Approximate values: calculated results with some random noise added.

The approximate r2SCAN meta-GGA data give the segregation energy from bulk Si for interstitial bromine at the interface of Si$_{0.5}$Ge$_{0.5}$ grown on (111)-oriented silicon (1.95 x 10^14 cm^-2) (remark: another sort of site lies lower; the alloy is an ordered stand-in) as -0.3 eV.
Evaluating the conduction band offset ΔE$_c$ (positive if lower in the substrate) for the Pca2$_1$ hafnium oxide (110)/Fm$\bar{3}$m zirconia (110) heterojunction with approximate r2SCAN+rVV10 with HSE06 band edges gives 0.80 eV.
The entry for Te substituting for Ge or Si at the Si/Si$_{0.75}$Ge$_{0.25}$(001) interface (1.66 x 10^14 cm^-2) (remark: the alloy is an ordered stand-in) records the approximate r2SCAN meta-GGA segregation energy from bulk Si as -0.06 eV.
With the approximate HSE06 + spin-orbit coupling functional, the conduction band offset ΔE$_c$ (positive if lower in the first layer) for AlAs0.5625P0.4375/AlAs0.0625P0.9375 on GaAs0.5625P0.4375(001) works out to about -0.16 eV.
Density functional theory with approximate r2SCAN meta-GGA puts the energy at the substitutional site in the second Si atomic layer relative to the main interface site for an interfacial Tl_Ge or Tl_Si defect in the Si$_{0.75}$Ge$_{0.25}$/Si(001) heterostructure (1.69 x 10^14 cm^-2) (remark: the alloy is an ordered stand-in) at about 0.04 eV.
Approximate HSE06 hybrid DFT complex binding energy for neutral pair from neutral constituents (positive if bound) for a defect pair of an O vacancy and In-site Ti in cubic In$_2$O$_3$: -0.65 eV.
Based on approximate HSE06 hybrid DFT, the E(-4/-3) - E$_{VBM}$ for Sr on Hf's site next to Ti on Hf's site in HfZrO4 (Pc, an ordered alloy) is estimated at about 5.58 eV.
Entry for the interface of Si on Si0.75Ge0.25(001) (remark: the alloy is an ordered stand-in): approximate r2SCAN meta-GGA conduction band offset ΔE$_c$ (positive if lower in Si$_{0.75}$Ge$_{0.25}$) = about 0.05 eV.
With the approximate r2SCAN (VASP, relaxed, spin orbit: False) functional, the impurity segregation energy from the bulk for sample 9 of the contact of amorphous Ti$_{0.50}$Si$_{0.50}$ on silicon with Si replaced by In at plane 3, site 2 (4 Si neighbours) works out to about -1.32 eV.
The migration energy in the (0 0 1) plane obtained with approximate HSE06 hybrid DFT for V$_{Y}$-mediated Ti$_{Y}$ diffusion in rhombohedral YOF (R$\bar{3}$m, -2 charge state) (remark: In r2SCAN the search met a form with two or more host atoms on other elements' sites, 2.3 eV under the path's top; The lowest form's or the saddle's largest moves, in the smaller cell and then in HSE06, add up to over 0.8 Å, so HSE06's value is less sure) is 3.1 eV.
As for Si-site Se at the junction of amorphous Ti$_{0.50}$(Si,Ge)0.50 with Si$_{0.5}$Ge$_{0.5}$ (wide sample no. 4, plane 2, site no. 1, local environment: 2 Ge, 2 Si), the n-SBH change with approximate r2SCAN (VASP, relaxed) comes out at -0.15 eV.
Evaluating the Schottky barrier to the conduction band for the lanthanum scandate (010)/ruthenium aluminide (110) interface with approximate r2SCAN+rVV10 with HSE06 band edges gives about 2.39 eV.
Approximate HSE06 hybrid DFT segregation energy from bulk Ge for the Ge/Si(110) heterostructure with an interfacial Ge or Si atom replaced by N (1.59 x 10^14 cm^-2) (remark: another sort of site lies lower): about -0.57 eV.
Modelling V$_{Ga}$-mediated Ca$_{Ga}$ diffusion in wurtzite GaN (P6$_3$mc, -4 charge state) (remark: The guest and the vacancy have formal charges of one sign, so they may repel, and be kept together only by the definition) with approximate r2SCAN meta-GGA, one finds that the migration energy in the (0 0 1) plane is 2.51 eV.
Estimated rigid work of separation for crystalline HfTiC$_2$/alumina, interfacial oxygen 4.5 nm⁻² (remark: a learned potential made the glass) (approximate r2SCAN meta-GGA): 2.2 J/m².
Next is F on O's site next to W on Hf's site in HfZrO4 (Pc, an ordered alloy) (remark: some electrons of F_O–W_Hf(-5) may be the host's own; F_O–W_Hf(-5) may not be converged), where approximate r2SCAN meta-GGA puts the metastable E(-5/-4) - E$_{VBM}$ at 4.71 eV.
